According to ML-r²SCAN+rVV10, amorphous boron silicon aluminum oxynitride (B$_{0.52}$Si$_{0.32}$Al$_{0.16}$O$_{0.664}$N$_{0.664}$) (remark: a learned potential made the glass) has a material density of 2.38 g/cc.
According to ML-r²SCAN+rVV10, amorphous Al67Ga26Zr7 oxide (remark: a learned potential made the glass) has a material density of 3.90 g/cc.
According to ML-r²SCAN+rVV10, amorphous Al$_{0.7}$Zn$_{0.19}$Ge$_{0.11}$O$_x$ (remark: a learned potential made the glass) has a material density of 3.73 g/cc.
At the ML-r²SCAN+rVV10 level, amorphous Sn$_{0.32}$Si$_{0.25}$W$_{0.22}$In$_{0.21}$O$_x$ (remark: a learned potential made the glass) shows a material density of 5.50 g/cc.